ML-r2SCAN predicts that a neutral vacant Mn site in Na8MgMn2 in Fm-3m (Mn-rich limit) has an unrelaxed E_form of 0.70 eV.

ML-r2SCAN predicts that a neutral Nb vacancy in Li2Nb4O11 in R-3c (Nb-rich) has an unrelaxed E_form of 19.9 eV.